# Predictions of a model fitted to DFT for possibly hypothetical materials

crystal, theory, specific interface energy γ_i [J/m2]
TiNi2Ga on Ga2AsSb(110), ML-r²SCAN, 0.74
Ta₂Co on CdS(000-1), ML-r²SCAN, 0.15
Ca5Ge3 on diamond(001), ML-r²SCAN, 3.94
TiRh3 on 4H-SiC(000-1), ML-r²SCAN, 0.76